- tetragonal Nb1 Pd1 Ru3 in P4_122, tetragonal: ML-r2SCAN K/G 2.22
- tetragonal Hf1 Ir2 Se1 Zr1 in I-4m2, tetragonal: ML-r2SCAN K/G 3.20
- orthorhombic Ba1 Ca1 O1 Te1 in Pnma, orthorhombic: ML-r2SCAN+rVV10 K/G 2.07
- trigonal Au1 Br1 In1 Ni1 in P-3m1, trigonal: ML-r2SCAN K/G 2.69
- trigonal Mn9 O24 Te1 W2 in P3, trigonal: ML-r2SCAN+U K/G 1.70
- rhombohedral Ba8 Ir1 Zn3 in R-3m, rhombohedral: ML-r2SCAN+rVV10 K/G 2.22
- rhombohedral N8 Y2 Zr5 in R-3m, rhombohedral: ML-r2SCAN K/G 1.57
- orthorhombic Ge4 Hf2 Ni4 Y1 in Immm, orthorhombic: ML-r2SCAN K/G 1.67
- rhombohedral As8 Au1 Pt3 in R-3, rhombohedral: ML-r2SCAN K/G 1.87
- Sr3Pd2Ag9 in Immm: ML-r2SCAN K/G 2.87
- monoclinic Rh2 Sc3 Y4 in C2/m, monoclinic: ML-r2SCAN K/G 2.28
- CaAg2MgSb2 in P-3m1: ML-r2SCAN+rVV10 K/G 2.95
- Sc8Ga4As6S3O3 in P2/m: ML-r2SCAN K/G 1.64
- Mg4Sb2Te in I4/mmm: ML-r2SCAN K/G 2.08
- tetragonal Ag6 B4 Ga3 Hf3 Rb3 Se13 in I4/mmm, tetragonal: ML-r2SCAN K/G 2.06
- Y4As3Se in I4/mmm: ML-r2SCAN+rVV10 K/G 1.45